Rough figures, taken from calculations and perturbed at random

Within approximate HSE06, the (C_O–La_Zr) defect complex in baddeleyite (ZrO2) (remark: the host may rearrange around C_O–La_Zr(+5); C_O–La_Zr(+5) may not be converged) is found to have a transition level ε(5+/3+) measured down from the CBM of 2.82 eV.
Within approximate HSE06, the (In_Hf–N_O) defect complex in baddeleyite-type HfO2 is found to have a transition level ε(+/2−) measured down from the CBM of 3.64 eV.
The (Mg_Hf–Y_Zr) defect complex in monoclinic ordered Hf0.5Zr0.5O2 [No. 7] (alloy in an ordered configuration) was studied in approximate HSE06 (remark: the host may rearrange around Mg_Hf–Y_Zr(0)), where its transition level ε(0/−) measured down from the CBM equals 4.5 eV.
Within approximate HSE06, the (As_Si–V_Si) defect complex in 4H-SiC (remark: As_Si–v_Si can rearrange into a lower defect) is found to have a transition level ε(2−/3−) measured down from the CBM of 0.26 eV.